Predictions of a model fitted to DFT (not simulated directly):

Ba₄Sb₂SiSe₁₁ (space group Cmc2₁) by ML-r2SCAN+rVV10 => electron mass (along c) 0.9 m_e
Sr₃Ca₂(BO₃)₃Cl (space group C222₁) by ML-r2SCAN => electron mass (along c) 0.5 m_e
Ca₃NiCl₈ (space group R3̄m) by ML-r2SCAN+rVV10 => electron mass (along c) 19 m_e
Cs₂NaAlO₃ (space group Cmme) by ML-r2SCAN => electron mass (along c) 0.5 m_e
Ta₂FePdBi₂ (space group I4̄2d) by ML-r2SCAN => electron mass (along c) 0.6 m_e
HgInTlSe₄ (space group I4̄) by ML-r2SCAN+rVV10 => electron mass (along c) 0.12 m_e
SbMnS₂Cl (space group Pnma) by ML-r2SCAN => electron mass (along c) 1.9 m_e
ScRhF₆ (space group R3̄) by ML-r2SCAN => electron mass (along c) 1.8 m_e
(NH₄)₂MoGe₄ (space group Pnma) by ML-r2SCAN+rVV10 => electron mass (along c) 1.3 m_e
Sn(AsO4)F (space group Pnma) by ML-r2SCAN => electron mass (along c) 0.4 m_e
CsRbCa2Bi2 (space group P4mm) by ML-r2SCAN+rVV10 => electron mass (along c) 0.23 m_e
SrCr₂S₄ (space group P2₁/m) by ML-r2SCAN => electron mass (along c) 1.9 m_e